{"compound": "SrCa2TiNb3C8", "space_group": "Cmmm", "method": "ML-r²SCAN", "second-order elastic constant C44 [GPa]": 56.3}
{"compound": "rhombohedral Sc2Pd2Pt3Ge", "space_group": "R-3m", "method": "ML-r²SCAN", "second-order elastic constant C44 [GPa]": 28.4}
{"compound": "tetragonal Ni4PdGa", "space_group": "P4_2/mcm", "method": "ML-r²SCAN", "second-order elastic constant C44 [GPa]": 110.0}
{"compound": "La5InSe8", "space_group": "I-4", "method": "ML-r2SCAN+rVV10", "second-order elastic constant C44 [GPa]": 25.3}